# Output of a DFT surrogate for possibly hypothetical materials (not first-principles results)

With ML-r2SCAN meta-GGA, we obtain for rhombohedral ZrCu2Zn2Ga2 in R-3m an imaginary part of the interband dielectric function at 3 eV of 18.7.

With ML-r2SCAN meta-GGA, we obtain for monoclinic Y4Zn2In5Ga4Rh5 in Cm an imaginary part of the interband dielectric function at 3 eV of 13.1.

Calculations on tetragonal Ba4Ca3Zn in P4/mmm with ML-r2SCAN meta-GGA yield an imaginary part of the interband dielectric function at 3 eV of 3.90.

With ML-r2SCAN meta-GGA, we obtain for orthorhombic VCrIrPt in Pmmm an imaginary part of the interband dielectric function at 3 eV of 26.8.

With ML-r2SCAN meta-GGA, we obtain for orthorhombic Pt2Mg in Cmc21 an imaginary part of the interband dielectric function at 3 eV of 12.0.

Calculations on tetragonal Sc3Rh2Cu in P4/mmm with ML-r2SCAN meta-GGA yield an imaginary part of the interband dielectric function at 3 eV of 7.17.

With ML-r2SCAN meta-GGA, we obtain for tetragonal Y2Ir4ZnGa3 in P-4m2 an imaginary part of the interband dielectric function at 3 eV of 13.8.

Calculations on orthorhombic Sr2RhPtGe4 in Amm2 with ML-r2SCAN meta-GGA yield an imaginary part of the interband dielectric function at 3 eV of 9.8.